At the ML-r²SCAN level, a-Hf0.57Si0.43Ox (remark: a learned potential made the glass) shows a static dielectric constant of 10.5.
At the ML-r2SCAN+rVV10 level, Y3PoI7 (P3m1) shows a formation energy from the elements of -1.53 eV/atom.
At the ML-r2SCAN+rVV10 with HSE06 band edges level, Mo_As in Ba3Si2As4 (C2/c) (remark: further charges may be stable) shows a (0/+1) level relative to the valence band maximum of 0.55 eV.
According to ML-HSE, V_Cr in Na2Cr2PuS6 (sodium chromium plutonium sulfide) (C2/m) (remark: further charges may be stable) has a (−1/0) level relative to the valence band maximum of 0.98 eV.
At the ML-r²SCAN level, CrAl4Pd15 intermetallic (P4/mmm) shows a formation energy from the elements of -0.51 eV/atom.
At the ML-r2SCAN+rVV10 level, a-Te0.67As0.18Se0.15 (remark: a learned potential made the glass) shows an E of 18.2 GPa.
At the ML-r²SCAN level, Cu2ZnGeS4 (I-42m) shows a direction-averaged coefficient of linear thermal expansion (CLTE) at 300 K of 9.9 ×10⁻⁶ K⁻¹.
At the ML-r²SCAN level, LaIrO3 (lanthanum iridium oxide) (Pnma) shows a static relative permittivity of 19.5.
At the ML-r²SCAN level, InBi on 3C-SiC(001) shows an interfacial energy σ of 1.73 J/m².
According to ML-r2SCAN+rVV10, MgInSi17 (magnesium indium silicide) (Cmce) has a modulus of rigidity of 50 GPa.
According to ML-r2SCAN+rVV10 with HSE06 band edges, monolayer ZrS2 on Y(0001) (remark: this method failed a lab check) has a Schottky barrier height for electrons of 0.44 eV.
According to ML-r²SCAN, the (10-14) surface of LiZrTiTaC2S2 (R-3m) has a r²SCAN adsorption energy of CO of -1.05 eV.
According to an ML model of the study of adsorption in HSE06+D4 (starting from r2SCAN's structures), the (10-10) surface of ZrIn6Cu2MoIr2 (P6/mmm) has an O adsorption energy (HSE06+D4) of -1.19 eV.
At the ML model of the study of adsorption in HSE06 (starting from r2SCAN+rVV10's structures) level, the (10-10) facet of Sc2Hf5TaN8 (scandium hafnium tantalum nitride) (P-3m1) shows a ΔE_H* (HSE06) of -1.15 eV.
According to ML-r²SCAN, Ag4Au3In2 intermetallic (C2/m) has a modulus of rigidity of 21.4 GPa.
At the ML-r²SCAN level, ZnLi3O6 (zinc lithium oxide) (Cm) shows a compression modulus of 62 GPa.
According to ML-r2SCANh, ZnMoO4 (zinc molybdate) (C2/m) has a high-frequency dielectric constant of 3.56.
At the ML-r2SCAN with HSE06 band edges level, 3C-SiC(001) covered by Sc5Si3 (remark: this method failed a lab check) shows a Schottky barrier height for electrons of 0.25 eV.
At the ML-r²SCAN level, the (103) facet of CoNi4Zn intermetallic (P4/mmm) shows a work function of 4.87 eV.
At the ML-r²SCAN level, the (210) surface of Pd2Re (Pnma) shows a work function of 5.08 eV.
At the ML-r2SCAN+rVV10 with HSE06 band edges level, a Pnma LaYO3(100)/R-3m RbLuO2(0001) stack shows a barrier height for holes going from the film to the substrate of -3.82 eV.
At the ML-r²SCAN level, Cs2Rb4Au3F15 (cesium rubidium gold fluoride) (Pnma) shows a compression modulus of 21.9 GPa.
At the ML-r2SCAN+rVV10 level, Na2CaAlO (sodium calcium aluminum oxide) (P4/mmm) shows a compression modulus of 42.0 GPa.
According to an ML model of the study of adsorption in HSE06+D4 (starting from r2SCAN's structures), the (131) facet of LaNdCo3 intermetallic (Cmc2_1) has an adsorption energy E_ads of CO calculated using HSE06 with the D4 dispersion correction of -2.52 eV.
According to ML-r²SCAN, Cu2GaSi2 (copper gallium silicide) (Immm) has a modulus of rigidity of 38.8 GPa.
At the ML-r²SCAN level, Er2Al3Ge4 (Cmce) (remark: 4f levels left out) shows a predicted bandgap energy of 0.00 eV.
At the ML-r²SCAN level, Hf3Se2Pt2As4 (Pm) shows a formation energy from the elements of -0.92 eV/atom.
According to ML-r2SCAN+rVV10, a Re(0001) coating on Al-ended Ti3AlC2(0001) (312 MAX type) (remark: this method failed a lab check) has an ideal work of separation (W_sep) of 4.22 J/m².
According to ML-r²SCAN, the (331) surface of TiMnCoPt (F-43m) has a surface energy γ of 2.18 J/m².
According to ML-r²SCAN, LaC2 on Si(001), with segregated Au has an interfacial energy σ of 0.11 J/m².
At the ML-r²SCAN level, amorphous Ta80Si20 (remark: a learned potential made the glass; the modulus is about 15% above a fully relaxed glass's) shows an E of 179 GPa.
According to ML-r²SCAN, a-B0.5Cu0.22Ni0.19Zr0.09 (remark: a learned potential made the glass; the modulus is about 15% above a fully relaxed glass's) has an E of 176 GPa.